## Ge/Si0.59375Ge0.40625 on GaAs(001)
ML-HSE06+SOC results
predicted energy gap of Ge: 0.71 eV